# Predictions of a model fitted to DFT for materials that may not exist (not calculations)

Calculations on SrLaAu2Ge2 (Imm2) with ML-r²SCAN yield a modulus of elasticity of 80 GPa.
Calculations on Fe2SnP (Pmmn) with ML-r²SCAN yield a vibrational Helmholtz energy A_vib at 600 K of -122 meV/atom.